Machine-learning estimates, not calculations

* α-quartz SiO2 (space group P3221), single O interstitial immediately neighbouring the Fe_i defect: ML-HSE06 (remark: shallow levels aren't counted) ε(+1/0) referenced to the valence band edge 2.81 eV
* HfZrO4 (space group Pc), Si migration by the interstitial mechanism, ordered ferroelectric, charge -2: estimated r2SCAN migration barrier 0.96 eV
* zinc-blende SiGe, substitutional As on the Ge sublattice next to a V_Ge vacancy, an ordered alloy: surrogate HSE06 binding energy (positive if they attract) (between neutral defects) 1.12 eV
* monoclinic ZrO2, In_Zr-Sc_Zr pair: ML-HSE06 neutral-state association energy 1.02 eV
* rhombohedral perovskite LaAlO3, Ga at a site normally held by La as a nearest neighbour of N substituting for O: estimated HSE06 (remark: shallow levels aren't counted) 0/-1 level relative to the VBM 1.89 eV
* HfO2 (space group Pca21), Ag_Hf-Ta_Hf pair: surrogate HSE06 binding energy of the complex formed via Ag_Hf(-2) + Ta_Hf(+1) → Ag_Hf–Ta_Hf(-1) 0.58 eV
* 2H-AlN, substitutional Na on the Al sublattice beside As substituting for N: surrogate HSE06 binding energy (attraction positive) for As_N(+1) + Na_Al(0) → As_N–Na_Al(+1) 2.96 eV
* SiC (space group F-43m), migration of interstitial phosphorus, 3C, charge +3: ML-estimated HSE06 energy barrier for diffusion (excluding formation) 2.5 eV
* cubic BAs, Ti_B-V_As pair: ML-predicted HSE06 association energy for Ti_B(+1) + v_As(0) → Ti_B–v_As(+1) 1.9 eV
* diamond cubic Si, first-neighbour pair formed by the B_Si substitutional defect and Pd substituting for Si: ML-predicted HSE06 complex binding energy with E_F at the valence band's top 0.71 eV
* α-Al2O3, Na on Al's site next to a vacancy of O: ML-HSE06 energy gain upon Na_Al(-2) + v_O(0) → Na_Al–v_O(-2) 0.61 eV
* 2H-MoS2 (space group P63/mmc), Te on S's site next to Ti on Mo's site: ML-estimated HSE06 binding energy (positive if they attract) (between neutral defects) 0.36 eV
* C, Fe(i) with charge +2, diamond-cubic: ML-estimated r2SCAN long-range migration barrier 2.47 eV
* hexagonal La2O3, Li interstitial as a nearest neighbour of Sc substituting for La: estimated HSE06 binding energy (positive if they attract) (between neutral defects) 0.54 eV
* wurtzite GaN (space group P63mc), one Te atom in place of a host N atom with a single S atom replacing N as its nearest neighbour: estimated HSE06 association energy for S_N(+1) + Te_N(+1) → S_N–Te_N(+2) -0.39 eV
* beta-Si3N4 (space group P63/m), Sn_Si-Zn_Si complex: surrogate HSE06 (remark: shallow levels aren't counted) 0/-1 charge-state transition energy above the VBM 0.78 eV
* Ru (space group P63/mmc), vacancy-mediated Br diffusion, hcp, on Ru's site, paired with a vacancy of Ru: estimated r2SCAN energy barrier for diffusion (excluding formation) 1.97 eV
* ZnO (space group P63mc), mobile interstitial Cu with charge +2, wurtzite: ML-HSE06 activation energy for migration 0.57 eV
* β-Ga2O3, nearest-neighbor pair of a cobalt atom at an interstitial site and a Na_Ga substitution: ML-estimated HSE06 (remark: shallow levels aren't counted) 0/-1 level relative to the VBM 3.39 eV
* crystalline InGaZnO4, with Ga and Zn ordered in rows, first-neighbour pair formed by La on the In sublattice and substitutional W on the Zn site: estimated HSE06 defect-pair binding energy for La_In(0) + W_Zn(+4) → La_In–W_Zn(+4) 0.03 eV
* CoSi2, Ti_Si + V_Si complex, fluorite-type: ML-estimated r2SCAN migration enthalpy 1.95 eV
* Y3Al5O12 (space group Ia-3d), Sc migration by the interstitial mechanism, garnet, charge +1: ML-estimated r2SCAN migration enthalpy 0.86 eV
* orthorhombic Si2N2O, Ti-on-Si substitution with As on the O sublattice as its nearest neighbour: ML-estimated HSE06 reaction energy gain for As_O(-1) + Ti_Si(-2) → As_O–Ti_Si(-3) -0.7 eV
* zinc-blende GaAs (space group F-43m), hafnium in place of one gallium atom next to selenium at an arsenic site: ML-HSE06 binding energy associated with Hf_Ga(+1) + Se_As(+1) → Hf_Ga–Se_As(+2) -0.35 eV